cubic Be14Zn2Sn8S3O21 [#205] by an ML model of an optimally tuned hybrid with spin-orbit coupling => estimated band gap Eg 3.66 eV